{"compound": "a-Si0.45Al0.35Y0.11La0.09O1.574N0.1", "method": "ML-HSE06", "remark": "a learned potential made the glass", "estimated gap with tail states [eV]": 5.0}